Predictions of a model fitted to DFT for known or invented materials (not first-principles results)

According to ML-hybrid DFT (HSE06), the (01-12) surface of BaGeF6 in R-3m (from the bulk band edges) has a VBM depth below vacuum of 10.54 eV.
According to ML-DFT (r2SCAN), Pt dissolved in Au at 550 K has a ΔG_seg at grain boundaries of -0.06 eV.
At the ML-r²SCAN+rVV10 level, amorphous As13Ge7Te56S24 (remark: a learned potential made the glass) shows an elastic modulus of 18.3 GPa.
At the ML-r²SCAN+rVV10 level, Si11As4 in P-4m2 shows a hole effective mass m_p* of 0.38 m_e.